All results below come from a machine-learned surrogate that estimates what the named method would give; none is a calculation or measurement. Some random noise has been added.

The ML-predicted r2SCAN+rVV10 data give the interfacial work of separation for the Ca(001)-on-WC-terminated W2C(110) (ζ-Fe2N type) interface carrying 0.62 ML of sulfur (remark: this method has passed no lab check, and failed one on pairs that react) as 2.7 J/m2.
At the ML-predicted HSE06 level, the binding energy of the complex (positive if bound) for neutral defects for a Sc–B defect pair (Sc_In–Bᵢ) in bixbyite indium(III) oxide is 0.79 eV.
ML-predicted r2SCAN | amorphous Ga2O3 on Ge(100) with the manganese interstitial at the interface (remark: an idealized interface; a learned potential made the glass) | dopant segregation energy (best interface site relative to the semiconductor interior, negative if the interface is preferred) | about -1.2 eV
With exchange and correlation described by ML-predicted r2SCAN+rVV10, the relaxed film-substrate work of separation for Ta(110) deposited over 2.9e14 titanium atoms per square centimetre on TiB(101) (FeB type) (remark: this method has passed no lab check, and failed one on pairs that react) is 4.6 J/m2.
Evaluating the interfacial work of separation for the Pb(111)/B-terminated TaB2(0001) (aluminium diboride type) stack with chlorine at 1.00 monolayer coverage between the layers (remark: this method has passed no lab check, and failed one on pairs that react) with ML-predicted r2SCAN+rVV10 gives 0.5 J/m2.
Within the ML-predicted HSE06 approximation, the sequential binding energy (energy with which the preformed neutral cluster holds one further neutral interstitial) for an extra tantalum atom between lattice sites added to a vacancy whose nearest neighbours include one P in diamond-cubic Ge (Fd-3m, No. 227) takes the value 3.6 eV.
For tungsten at an interstitial site added to the C2V complex in diamond cubic elemental silicon (Fd-3m, no. 227) (remark: all defects neutral), ML-predicted HSE06 gives the binding energy of the added interstitial as 3.61 eV.
Turning to an extra zirconium atom between lattice sites at an interface site in the amorphous Al0.6Nd0.4O1.5/Si(100) stack (remark: an idealized interface; a learned potential made the glass), the ML-predicted r2SCAN dopant segregation energy (positive if the dopant prefers the semiconductor interior to every interface site) amounts to -0.26 eV.
Method: ML-predicted HSE06; property: pair binding energy (neutral defects, positive means attraction); structure: a carbon–germanium defect pair (CO–GeZr) in monoclinic zirconium dioxide (P2_1/c); value: 1.23 eV.
For reference, the ML-predicted r2SCAN+rVV10 relaxed separation work (lower of the values for leaving the impurity on the film or on the substrate) for VB(101) (CrB type) covered first with nitrogen at a dose of 5.9e14 cm^-2 and then with La(111) (remark: this method has passed no lab check, and failed one on pairs that react) is about 2.5 J/m2.
Method: ML-predicted HSE06; property: association energy (neutral defects, positive = bound); structure: substitutional nitrogen complexed with substitutional vanadium in silicon; value: 2.2 eV.
